Machine-learning estimates, not calculations

Formula, Symmetry, Case, Theory, Result
wurtzite ZnO, -, Ca_Zn substitutional defect and P on the Zn sublattice side by side, ML-HSE06, neutral complex dissociation energy 0.31 eV
C, Fd-3m, silicon in place of one carbon atom paired with a titanium atom occupying a carbon site, surrogate HSE06, E_B (neutral) -2.06 eV
beta-Si3N4, -, substitutional hafnium on the silicon sublattice next to a Na_Si substitution, estimated HSE06, binding energy of the pair in charge state -3 0.34 eV
4H-SiC, -, single Fe interstitial next to Cl on the C sublattice, surrogate HSE06, fixed-charge binding energy for Cl_C(0) + Fe_i(0) → Cl_C–Fe_i(0) 1.04 eV
w-AlN, -, Re at a site normally held by Al in the first coordination shell of Hf at a site normally held by Al, ML-HSE06, binding energy (positive if they attract) (Fermi level at mid-gap) -0.09 eV
zinc-blende GaAs, -, complex of fluorine replacing an arsenic atom and a Sn_Ga substitution, estimated HSE06, binding energy of the complex formed via F_As(-2) + Sn_Ga(+1) → F_As–Sn_Ga(-1) 1.49 eV
α-Al2O3, -, "complex of As replacing an O atom and an extra, interstitial O atom", ML-predicted HSE06, binding energy for As_O(+4) + O_i(+1) → As_O–O_i(+5) 2 eV
β-Ga2O3, -, nearest-neighbor pair of Fe at a Ga site and an Al atom occupying a Ga site, ML-predicted HSE06, binding energy (positive if they attract) (Fermi level at the conduction band's bottom) 0.01 eV
zinc-blende GaSb, F-43m, complex of an I_Sb substitution and interstitial H, estimated HSE06, binding energy (positive if they attract) (I_Sb(+2) + H_i(-1) → I_Sb–H_i(+1)) 1.1 eV
polar orthorhombic HfO2, -, lanthanum replacing a hafnium atom beside a boron atom occupying a hafnium site, ML-HSE06, complex binding energy for total charge 0 1.65 eV
zinc-blende InP, -, nearest-neighbour configuration of a single Sn atom replacing In and B at a site normally held by In, surrogate HSE06, binding energy (positive if they attract) (Fermi level at the valence band's top) -0.03 eV
diamond cubic Si, Fd-3m, S at a site normally held by Si in the first coordination shell of the Fe_i defect, surrogate HSE06, defect-pair binding energy for S_Si(+1) + Fe_i(0) → S_Si–Fe_i(+1) 0.73 eV
bixbyite In2O3, Ia-3, complex of sulfur substituting for oxygen and selenium in place of one oxygen atom, ML-predicted HSE06, equilibrium binding energy at mid-gap 0.65 eV
wurtzite GaN, -, Mo-on-Ga substitution and a single Li atom replacing Ga on neighbouring sites, ML-predicted HSE06, neutral-state association energy 4.39 eV
rock-salt MgO, -, Al substituting for Mg next to a N atom at an interstitial site, estimated HSE06, "energy lowering upon pairing, Al_Mg(+1) + N_i(+2) → Al_Mg–N_i(+3) -0.6 eV"
InGaZnO4, P2/m, "Be_i defect and Li substituting for Zn side by side, an ordered alloy", ML-estimated HSE06, binding energy of the +1 complex 1.4 eV
cubic BAs, F-43m, one Na atom in place of a host B atom in the first coordination shell of Y on the B sublattice, ML-HSE06, binding energy (positive if they attract) (Na_B(-2) + Y_B(0) → Na_B–Y_B(-2)) 0.33 eV
bulk hexagonal BN, -, substitutional Na on the B site as a nearest neighbour of one Cu atom in an interstitial position, ML-HSE06, binding energy (positive if they attract) (Na_B(0) + Cu_i(+1) → Na_B–Cu_i(+1)) 2.86 eV
wurtzite BeO, P63mc, In_Be substitutional defect and the F-on-O substitution on neighbouring sites, ML-estimated HSE06, binding energy for all-neutral constituents 3.9 eV
α-quartz SiO2, -, Sc-on-Si substitution and interstitial K on neighbouring sites, ML-estimated HSE06, charge-neutral pair binding energy 7.42 eV
"Hf0.5Zr0.5O2 in hafnia's polar orthorhombic form, with Hf and Zr in alternate (001) planes", -, substitutional Cu on the Zr sublattice next to Ti replacing a Hf atom, ML-predicted HSE06, stabilization energy of the pair in Cu_Zr(+1) + Ti_Hf(0) → Cu_Zr–Ti_Hf(+1) 0.4 eV
anatase TiO2, -, complex of Li substituting for Ti and a Ti vacancy, ML-predicted HSE06, binding energy (positive if they attract) (Fermi level at the conduction band's bottom) -0.83 eV
molybdenite (MoS2), P63/mmc, Al at a Mo site paired with a Na atom occupying a Mo site, ML-HSE06, binding energy (positive if they attract) (Al_Mo(-2) + Na_Mo(-2) → Al_Mo–Na_Mo(-4)) -0.37 eV
alpha-Ge, -, Ag_Ge substitutional defect paired with Sb occupying one Ge site at nearest-neighbour distance, surrogate HSE06, binding energy of the complex formed via Ag_Ge(-2) + Sb_Ge(+1) → Ag_Ge–Sb_Ge(-1) 0.81 eV